* C13H9IO2 (P-1, no. 2): ML-r²SCAN+SOC valence-band spin-splitting strength α_v 0.000 eV Å
* K5AgAsP (P63/mmc, no. 194): ML-r²SCAN+SOC valence-band spin-splitting strength α_v 0.000 eV Å
* ordered Cd0.25Zn0.75CN2 (I-42m, no. 121): ML-r²SCAN+SOC valence-band spin-splitting strength α_v 0.076 eV Å
* EuB5O7F3 (Cmc21, no. 36): ML-r²SCAN+SOC valence-band spin-splitting strength α_v 0.077 eV Å